We used a machine-learned model to estimate what the named method would give for every value below; these are not calculations or measurements. Some random noise has been added.

In the surrogate r2SCAN+rVV10 description of nickel(111) deposited over 5.4 Cl atoms per square nanometre on ruthenium dioxide (100) (remark: this method has passed no lab check, and failed one on pairs that react), the relaxed work of separation (impurity left on the energetically preferred surface) is about 1.0 J m⁻².
The table lists the surrogate r2SCAN+rVV10 work of separation (relaxed separated slabs minus the joined interface, per unit area, with the impurity on its preferred side) for molybdenum mononitride (10-11) covered first with 2.3e14 atoms/cm² of Mg and then with rhodium(001) (remark: this method has passed no lab check, and failed one on pairs that react) as 3.88 J m⁻².
Entry for the gold(111)/Mo-terminated dimolybdenum boride (001) boundary decorated with 3.3e14 C atoms per square centimetre (remark: not checked against measurements): surrogate r²SCAN relaxed separation energy per unit area = 2.2 J m⁻².
The predicted relaxed separation work for copper(111)/B-terminated niobium diboride (0001) with C impurities at 5.3e14 cm⁻² between film and substrate (remark: not checked against measurements), using surrogate r²SCAN, is about 2.3 J m⁻².
For the cobalt(0001)-on-molybdenum disilicide (001) interface carrying Cr at 0.42 monolayer coverage (remark: this method has passed no lab check, and failed one on pairs that react), the surrogate r2SCAN+rVV10 relaxed work of adhesion is 3.69 J m⁻².
The surrogate r²SCAN result for the relaxed work of adhesion of the zinc(0001)/C-terminated tungsten carbide (0001) interface after the addition of 9.8e14 atoms/cm² of N (remark: not checked against measurements) is 1.46 J m⁻².
The surrogate r²SCAN functional places the work of separation for the interface between cadmium(0001) and lithium niobate (11-20) containing C at a dose of 1.2e15 cm^-2 (remark: not checked against measurements) at 0.6 J m⁻².
The surrogate r2SCAN+rVV10 result for the work of separation (relaxed separated slabs minus the joined interface, per unit area, with the impurity on its preferred side) of an overlayer of gold(111) on TiO2-terminated strontium titanate (001) with N at 2.2 atoms per nm² at the buried interface (remark: this method failed a lab check: a work of adhesion's change between two substrates) is 1.0 J m⁻².
The surrogate r2SCAN+rVV10 data give the work of adhesion (energy per area to part the interface into relaxed surfaces, leaving the impurity where the energy is lower) for an interface holding 3.5 atoms/nm² of O between tungsten(110) and lanthanum oxyorthosilicate (-101) (remark: this method failed a lab check: a work of adhesion's change between two substrates) as 1.3 J m⁻².
For a system consisting of an overlayer of titanium aluminide (101) on tetragonal zirconia-structured hafnium oxide (001) with 7.9 atoms/nm² of Ti at the buried interface (remark: not checked against measurements), the surrogate r²SCAN separation energy per unit area (after relaxation, impurity kept on the side that minimizes the energy) is 2.5 J m⁻².
